| compound | method | interfacial energy [J m-2] |
|---|---|---|
| Ga2AsP(001) covered by Ca2N | ML-r2SCAN | -0.6 |
| InAlP2(001) covered by Pt5Ga3 | ML-r2SCAN | 0.4 |
| In2AsP(001) covered by MgPd | ML-r2SCAN | 0.5 |
| In2AsP(001) covered by CoSn2 | ML-r2SCAN | 0.6 |
| N-terminated diamond(100) covered by RuGa | ML-r2SCAN | 3.4 |
| InP(100) covered by TiB2 | ML-r2SCAN | 1.9 |
| AlGaSb2(110) covered by PdGa5 | ML-r2SCAN | 0.4 |
| c-BN(001) covered by Ca5Si3 | ML-r2SCAN | 3.2 |
| AlN(000-1) covered by ScGa3 | ML-r2SCAN | 1.4 |
| ZnSe(001) covered by Mn2Ga5 | ML-r2SCAN | 1.2 |
| Pt7Cu on AlGaN2(10-10) | ML-r2SCAN | 1.5 |
| GaAs(100) covered by LaIr5 | ML-r2SCAN | -0.5 |